Estimates, from a fitted model

For each compound: ML-estimated a lattice parameter [nm]; ML-estimated formation enthalpy [eV/atom]; ML-estimated Debye temperature [K]; ML-estimated volume per atom [Å³]; ML-estimated bulk modulus B [GPa]
Ta2.12Ni6.88P4 (tantalum nickel phosphide) (I4/m) 0.89 -0.67 399 11.99 218
CeZn0.768Ca0.032Sb2 (cerium zinc calcium antimonide) (P4/nmm) 0.535 -0.9 229 26.8 64
P-3m1 CuPS2 0.455 -0.29 315 18.49 48.6
P63 KRbSO4 0.576 -2.1 299 16.66 30.1
SmZn2Ga2 intermetallic (I4/mmm) 0.410 -0.51 338 18.75 76
Zr5Ge24 (zirconium germanide) (I-43m) 0.66 -0.32 368 18.58 98
CoSnH6 (cobalt tin hydride) (R-3) 0.67 0.16 350 9.63 28.7
I4/mmm Mg8S3O10 0.576 -2.6 606 12.35 93